Machine-learning estimates for possibly hypothetical materials (not first-principles results).

Calculations on a neutral Sn vacancy in UPd5Sn2 (space group I4/mmm) (Sn-rich) with ML-r²SCAN yield an energy of formation of 1.12 eV.